Estimated by a model fitted to DFT

With ML-estimated r2SCAN+rVV10, we obtain for CdS(0001)B (P63mc) deposited on SrCuAs(0001) (P63/mmc) a work of separation of 1.72 J m-2. Calculations on Ru(10-10) (P63/mmc) deposited on CuTe(001) (Pmmn) with ML-estimated r2SCAN+rVV10 yield a work of separation of 2.01 J m-2. With ML-estimated r2SCAN+rVV10, we obtain for I41/amd Sn(100) on P-62m TaN(10-10) a work of separation of 2.46 J m-2. Calculations on BaZrO3(100) (Pm-3m) deposited on La2O2Se(0001) (P-3m1) with ML-estimated r2SCAN+rVV10 yield a work of separation of 1.22 J m-2. With ML-estimated r2SCAN+rVV10, we obtain for Fm-3m ZrC(100) on R-3 Ba2BiSbO6(11-20) (remark: this method failed a lab check: work of separation) a work of separation of 1.71 J m-2. Calculations on R-3m LiPb(10-11) on Pnma Cr3C(001) with ML-estimated r2SCAN+rVV10 yield a work of separation of 2.62 J m-2. With ML-estimated r2SCAN+rVV10, we obtain for GeTe(110) (Fm-3m) deposited on CdSe(110) (F-43m) a work of separation of 0.65 J m-2. Calculations on CoGa(110) (Pm-3m) deposited on ZrRh3(110) (Pm-3m) with ML-estimated r2SCAN+rVV10 yield a work of separation of 4.2 J m-2. With ML-estimated r2SCAN+rVV10, we obtain for Rh(111)/CaWO4(001) (remark: this method failed a lab check: a work of adhesion's change between two substrates) a work of separation of 0.81 J m-2. With ML-estimated r2SCAN+rVV10, we obtain for P-6m2 MoP(10-10) on Pm-3m Ca3PN(100) (remark: this method failed a lab check: work of separation) a work of separation of 2.04 J m-2. Calculations on Pm-3n V3Si(110) on P-421m BaS3(001) with ML-estimated r2SCAN+rVV10 (remark: this method failed a lab check: work of separation) yield a work of separation of 3.71 J m-2. With ML-estimated r2SCAN+rVV10, we obtain for Bi2Se3(0001) (R-3m) deposited on Gd3NbO7(100) (Cmcm) a work of separation of 0.72 J m-2. Calculations on Fd-3m HfW2(100) on Fm-3m Ni(111) with ML-estimated r2SCAN+rVV10 yield a work of separation of 4.63 J m-2. Calculations on MgCu2(110) (Fd-3m) deposited on CuI(110) (F-43m) with ML-estimated r2SCAN+rVV10 (remark: this method failed a lab check: work of separation) yield a work of separation of 1.28 J m-2. With ML-estimated r2SCAN+rVV10, we obtain for MoO2(101) (P42/mnm) deposited on NaBiO3(0001) (R-3) (remark: this method failed a lab check: work of separation) a work of separation of 2.48 J m-2. Calculations on TbZn(110) (Pm-3m) deposited on Fe2B(211) (I4/mcm) with ML-estimated r2SCAN+rVV10 yield a work of separation of 3.22 J m-2.